Estimated by a model fitted to DFT

Within surrogate r2SCAN+rVV10, the TaN-terminated tungsten carbide-structured TaN (10−11)/Ce (001) interface (remark: this method has passed no lab check, and failed one on pairs that react) is found to have a W_sep of 3.44 J/m².
P6/mmm ThIr5(10-10) on I4/mcm Zr2Si(211) was studied in surrogate r2SCAN+rVV10, where its W_sep equals 4.88 J/m².
Within surrogate r2SCAN+rVV10, the Nb-terminated Nb₂AlC (0001)/Ag (001) interface (remark: this method has passed no lab check, and failed one on pairs that react) is found to have a W_sep of 3.28 J/m².
the NiSi (111)/Fe (110) interface was studied in surrogate r2SCAN+rVV10 (remark: this method has passed no lab check, and failed one on pairs that react), where its W_sep equals 4.07 J/m².
a ZrC (100) (Fm-3m)/YSi₂ (103) (I4₁/amd) stack was studied in surrogate r2SCAN+rVV10, where its W_sep equals 1.96 J/m².
Within surrogate r2SCAN+rVV10, a CoSn (10-10) (P6/mmm)/Ta₂AlC (0001) (P6₃/mmc) stack is found to have a W_sep of 4.59 J/m².
an Ir₂P (100) (Fm-3m)/Rb₂HgO₂ (001) (I4/mmm) stack was studied in surrogate r2SCAN+rVV10 (remark: this method failed a lab check: work of separation), where its W_sep equals 1.42 J/m².
Within surrogate r2SCAN+rVV10, a PdTe₂ (0001) (P-3m1)/AlP (111)A (F-43m) stack (remark: this method failed a lab check: work of separation) is found to have a W_sep of 0.61 J/m².
a NiBr₂ (0001) (R-3m)/Rb₃AuO (110) (Pm-3m) stack was studied in surrogate r2SCAN+rVV10, where its W_sep equals 0.3 J/m².
Within surrogate r2SCAN+rVV10, a Pd₃Sn (100) (Pm-3m)/ErMg (110) (Pm-3m) stack is found to have a W_sep of 3.9 J/m².
a TiN (100) (Fm-3m)/Ti₃AlC (100) (Pm-3m) stack was studied in surrogate r2SCAN+rVV10, where its W_sep equals 4.4 J/m².
a CuSe₂ (101) (Pnnm)/SnO (001) (P4/nmm) stack was studied in surrogate r2SCAN+rVV10 (remark: this method failed a lab check: work of separation), where its W_sep equals 0.27 J/m².
Fd-3m YPt2(100) on Pna21 ZnGeN2(010) was studied in surrogate r2SCAN+rVV10 (remark: this method failed a lab check: work of separation), where its W_sep equals 2.73 J/m².
Pnma PtSi(101) on P63/mmc ScTe(10-10) was studied in surrogate r2SCAN+rVV10, where its W_sep equals 1.26 J/m².
a Ni₂In₃ (0001) (P-3m1)/GaP (100) (F-43m) stack was studied in surrogate r2SCAN+rVV10 (remark: this method failed a lab check: work of separation), where its W_sep equals 1.6 J/m².
Within surrogate r2SCAN+rVV10, the B-terminated ScB₂ (11−21)/CuPd (110) interface (remark: this method has passed no lab check, and failed one on pairs that react) is found to have a W_sep of 4 J/m².